Surrogate-model predictions

compound	space group	case	theory	remark	result
anatase (titania)	-	Cl-F pair (Cl_O–F_i)	surrogate hybrid DFT (HSE06)	shallow levels aren't counted	transition level above valence band (+7/+6) 0.56 eV
wurtzite AlN	P63mc	K on Al's site next to Na on Al's site	surrogate hybrid DFT (HSE06)	shallow levels aren't counted	transition level above valence band (-3/-4) 3.14 eV